formula & symmetry & method & remark & result \\
\hline
amorphous Hf87La13 oxynitride with 6% N & - & ML-r²SCAN with HSE06's shift & a learned potential made the glass; this method failed a lab check & refractive index at 633 nm 2.129 \\
TcCCl$_7$ & P2$_1$/c & ML-r²SCAN+rVV10 & - & distance to the next conduction band 0.00 eV \\
BaZr$_3$Cu$_2$O$_5$ & Cmm2 & ML-r2SCAN meta-GGA & - & size of the spin polarisation at Fermi level 5.3 % \\
Cs$_3$CuWS$_5$ & P2$_1$/m & ML-HSE06 hybrid DFT & - & predicted least direct gap 2.11 eV \\